Machine-learning estimates, not calculations

At the surrogate HSE06 hybrid DFT level, a vacancy–lutetium defect pair (VZn–LuZn) in zinc blende ZnSe (F-43m) shows a pair binding energy (positive if bound) for neutral defects of 2.46 eV.
At the ML-predicted HSE06 hybrid DFT level, Si on Ge's site next to interstitial Cu in diamond-cubic Ge (Fd-3m) shows a pair binding energy (positive if bound) for Fermi energy at the valence band edge of 0.04 eV.
According to ML-HSE06 hybrid DFT, a titanium–silicon defect pair (TiW–SiSe) in 2H-WSe2 has a pair binding energy (positive if bound) for (Si_Se-Ti_W)^0 from Si_Se^0 + Ti_W^0 of 0.38 eV.
According to estimated HSE06 hybrid DFT, an oxygen–cobalt defect pair (O_i–Co_i) in o-HfO2 (Pca2_1) has a pair binding energy (positive if bound) for (Co_i-O_i)^-2 from Co_i^0 + O_i^-2 of 0.44 eV.
According to ML-predicted HSE06 hybrid DFT, a vacancy–magnesium defect pair (VSi–MgSi) in hafnon (HfSiO4) has a pair binding energy (positive if bound) for (Mg_Si-V_Si)^+1 from Mg_Si^+1 + V_Si^0 of 1.85 eV.
According to ML-predicted HSE06 hybrid DFT, a gallium–carbon defect pair (GaY–CO) in cubic Y2O3 (Ia-3) has a pair binding energy (positive if bound) for (C_O-Ga_Y)^+6 from C_O^+6 + Ga_Y^0 of 1.78 eV.
At the surrogate HSE06 hybrid DFT level, a carbon–lithium defect pair (C_i–Li_Ga) in wurtzite GaN shows a pair binding energy (positive if bound) for (Li_Ga-C_i)^0 from Li_Ga^-1 + C_i^+1 of 3.59 eV.
According to estimated HSE06 hybrid DFT, a titanium–lanthanum defect pair (TiMo–LaMo) in 2H-MoS2 has a pair binding energy (positive if bound) for (La_Mo-Ti_Mo)^-3 from La_Mo^-1 + Ti_Mo^-2 of -0.74 eV.
At the ML-predicted HSE06 hybrid DFT level, a germanium–gold defect pair (GeC–AuC) in diamond (C) shows a pair binding energy (positive if bound) for (Au_C-Ge_C)^0 from Au_C^0 + Ge_C^0 of 1.23 eV.
According to ML-predicted HSE06 hybrid DFT, Sn on C's site next to interstitial Li in 4H-SiC (P63mc) has a pair binding energy (positive if bound) for neutral defects of 0.53 eV.
According to surrogate HSE06 hybrid DFT, Te on O's site next to interstitial O in monoclinic ZrO2 (P21/c) has a pair binding energy (positive if bound) for (Te_O-O_i)^-2 from Te_O^0 + O_i^-2 of 0.72 eV.
At the surrogate HSE06 hybrid DFT level, P on Zr's site next to interstitial Co in ZrSiO4 (I41/amd) shows a pair binding energy (positive if bound) for neutral defects of 3.19 eV.